These notes report only estimates from a machine-learned model of what the named methods would give, not calculations or measurements. Some random noise has been added.

Question: For a single W atom replacing Si and interstitial Fe on neighbouring sites in silicon (remark: all defects neutral), what is the pairwise binding energy in ML-predicted HSE06? Answer: 2.3 eV.
Turning to substitutional Cu on the Si site next to substitutional Li on the Ge site in SiGe, ordered as zinc blende (the real alloy is random), the ML-predicted HSE06 binding energy (drop in energy from two distant neutral defects to one neutral pair) amounts to 1.45 eV.
Question: For interstitial Na held at the AsV cluster in Si (Fd-3m), what is the neutral-interstitial binding energy in ML-predicted HSE06? Answer: 2.4 eV.
We report the ML-predicted HSE06 pairwise binding energy for substitutional Zn and one Se atom in place of a host Ge atom side by side in germanium (remark: all defects neutral) as 1.9 eV.
The ML-predicted HSE06 complex binding energy (sum of the two neutral formation energies minus that of the neutral pair) for SiGe, ordered as zinc blende (the real alloy is random) containing a vacancy on the Si sublattice and the As_Ge substitutional defect as nearest neighbours is about 1.9 eV.
According to ML-predicted HSE06, the defect-defect binding energy for the 1NN complex of an interstitial Cu atom with a single Hf atom replacing Si in SiGe, ordered as zinc blende (the real alloy is random) (remark: all defects neutral) equals 2.21 eV.
